Machine-learning estimates, not calculations

Task: estimate the ML-estimated r2SCAN+rVV10 result for F-43m GaAs(100) on Fm-3m CeO2(110).
Answer: work of separation 1.45 J/m²

Q: What does ML-estimated r2SCAN+rVV10 give for an orthorhombic CrB4(001)/trigonal MgI2(0001) junction (remark: this method failed a lab check: work of separation)?
A: The work of separation is 0.43 J/m².